Estimates from a network trained on simulations for real and hypothetical materials (not calculations)

When InZn$_{3}$ [#63] is calculated with ML-r2SCAN, the estimated band gap is 0.00 eV.